About these data: all values are estimated by a machine-learned model of the named method and are neither calculated nor measured. Some random noise has been added.

This section concerns the Cl<sub>i</sub>–C<sub>i</sub> pair in 4H-silicon carbide, whose E<sub>b</sub> (positive means attraction) for neutral pair from neutral constituents in ML-HSE06 is 1.09 eV.
Density functional theory with ML-HSE06 puts the Eb (positive = bound) for neutral pair from neutral constituents for sodium at a substitutional site next to vanadium at a substitutional site in diamond cubic Si (Fd-3m, no. 227) at 3.1 eV.
Result for substitutional Bi at the interface of zirconium disilicide on SiGe(100) (remark: an idealized interface), ML-r2SCAN level, dopant segregation energy: about -0.87 eV.
Next is the tin(100)/V-ended SrVO3(001) stack with P at a dose of 1.4e15 cm^-2 between the layers (remark: not checked against measurements), where ML-r2SCAN puts the film-substrate work of separation (including relaxation, with the impurity remaining on the surface where it is more stable) at 0.43 J m-2.
The ML-r2SCAN data give the work of separation after relaxation for gold(111) bonded to titanium monosilicide (001) with 6.4 atoms of B per square nanometre in between (remark: not checked against measurements) as 1.5 J m-2.
In the ML-r2SCAN+rVV10 description of titanium nitride (001) on tantalum hemicarbide (01-12) with O at a dose of 1.0e15 cm^-2 trapped beneath the film (remark: this method has passed no lab check, and failed one on pairs that react), the relaxed separation work (lower of the values for leaving the impurity on the film or on the substrate) is about 1.4 J m-2.
[ML-r2SCAN+rVV10] The interfacial work of separation for tungsten(110) bonded to niobium pentoxide (110) with 6.8e14 atoms/cm² of Cl in between (remark: this method failed a lab check: a work of adhesion's change between two substrates) is 0.3 J m-2.
For the pairing energy for neutral defects (> 0 is attractive) for W_i–Zn_C in C (Fd-3m), the ML-HSE06 value is 6.1 eV.
When a Br_O-Ptᵢ pair in bixbyite In₂O₃ (Ia-3, #206) is treated with ML-HSE06, the binding energy (positive if they attract) (between neutral defects) is 0.10 eV.
Q: What is the ML-r2SCAN work of separation (relaxed separated slabs minus the joined interface, per unit area, with the impurity on its preferred side) for silver(001) on molybdenum diboride (10-14) with 8.6 atoms of B per square nanometre where the two meet (remark: not checked against measurements)? A: 1.7 J m-2.
Within ML-r2SCAN, the segregation energy (final minus initial energy as the dopant leaves the semiconductor interior for the best interface site) for the N_Si substitutional defect at the buried interface of TiPt3-covered silicon(110) (remark: an idealized interface) comes to about -2.82 eV.
In the case of the antimony(0001)/lanthanum oxide (0001) boundary decorated with a sheet density of 5.8e14 H atoms per cm² (remark: this method failed a lab check: a work of adhesion's change between two substrates), the relaxed work of adhesion from ML-r2SCAN+rVV10 is 0.5 J m-2.
